Estimates for ideal, clean interfaces

Q: What does ML-predicted r2SCAN+rVV10 give for P63/mmc MnSb(10-11) on P63/mmc Ti2GaN(0001)?
A: The separation work is 3.46 J/m².

Task: estimate the ML-predicted r2SCAN+rVV10 result for a film of Cu3Au(111) on YF3(010) (β-YF3 type) (remark: this method failed a lab check: a work of adhesion's change between two substrates).
Answer: ideal work of separation (W_sep) 0.38 J/m²

Q: What does ML-predicted r2SCAN+rVV10 give for InGaAs2(001) [zincblende (100)]/Mg2NF(001)?
A: The separation work is 1.01 J/m².

Task: estimate the ML-predicted r2SCAN+rVV10 result for a film of Pt3Sn(111) on NiSi(111) (MnP type) (remark: this method has passed no lab check, and failed one on pairs that react).
Answer: ideal work of separation (W_sep) 3.12 J/m²

Q: What does ML-predicted r2SCAN+rVV10 give for SrCaSi(001)/Hf2N2S(0001)?
A: The separation work is 1.14 J/m².

Task: estimate the ML-predicted r2SCAN+rVV10 result for InTe(100)/Au(100).
Answer: separation work 1.36 J/m²

Task: estimate the ML-predicted r2SCAN+rVV10 result for BeS(100)/ZnWO4(010).
Answer: separation work 1.59 J/m²

Task: estimate the ML-predicted r2SCAN+rVV10 result for a film of CuAu(101) on SiO2(100) (rutile structure) (remark: this method failed a lab check: a work of adhesion's change between two substrates).
Answer: ideal work of separation (W_sep) 0.44 J/m²

Task: estimate the ML-predicted r2SCAN+rVV10 result for NiGe(001)/B(01-12) (remark: this method failed a lab check: work of separation).
Answer: separation work 2.67 J/m²

Q: What does ML-predicted r2SCAN+rVV10 give for TiAl(001)/A15 W(100)?
A: The separation work is 5.4 J/m².

Q: What does ML-predicted r2SCAN+rVV10 give for C2/m Nb2Se(100) on Pm-3m ScRh3(110)?
A: The separation work is 3.27 J/m².

Task: estimate the ML-predicted r2SCAN+rVV10 result for P63/mmc Cd(0001) on Fm-3m Ag(100).
Answer: separation work 1.62 J/m²

Q: What does ML-predicted r2SCAN+rVV10 give for P63/mcm Zr5Si3(0001) on P63/mmc Cd(0001)?
A: The separation work is 2.3 J/m².

Task: estimate the ML-predicted r2SCAN+rVV10 result for Pt2B(0001)/Na3Sb(0001) (remark: this method failed a lab check: work of separation).
Answer: separation work 1.61 J/m²

Q: What does ML-predicted r2SCAN+rVV10 give for Ta3Al2C(100)/Cu3Al(001)?
A: The separation work is 3.37 J/m².

Q: What does ML-predicted r2SCAN+rVV10 give for a film of Li(110) on Mo5Si3(101) (W5Si3 type) (remark: this method has passed no lab check, and failed one on pairs that react)?
A: The ideal work of separation (W_sep) is 2.23 J/m².

Task: estimate the ML-predicted r2SCAN+rVV10 result for P4132 Ta3Al2C(100) on P63/mmc Hf(10-10).
Answer: separation work 4.62 J/m²

Task: estimate the ML-predicted r2SCAN+rVV10 result for TaSe3(001)/TbZn(110).
Answer: separation work 2.09 J/m²

Task: estimate the ML-predicted r2SCAN+rVV10 result for P63/mmc Re(10-10) on Pm-3m TiRu(110).
Answer: separation work 4.97 J/m²

Q: What does ML-predicted r2SCAN+rVV10 give for I41/amd TiO2(112) on P-31m CaSb2O6(10-12)?
A: The separation work is 1.31 J/m².

Task: estimate the ML-predicted r2SCAN+rVV10 result for HoHg(100)/monoclinic MoO2(10-1).
Answer: separation work 3.56 J/m²

Q: What does ML-predicted r2SCAN+rVV10 give for a film of TiAl(101) on LiGaO2(100) (β-NaFeO2 type) (remark: this method failed a lab check: a work of adhesion's change between two substrates)?
A: The ideal work of separation (W_sep) is 2.45 J/m².

Task: estimate the ML-predicted r2SCAN+rVV10 result for CaMg2N2(0001)/OsSb2(010).
Answer: separation work 0.68 J/m²

Task: estimate the ML-predicted r2SCAN+rVV10 result for PrH2(111)/LiH(100) (remark: this method failed a lab check: work of separation).
Answer: separation work 0.41 J/m²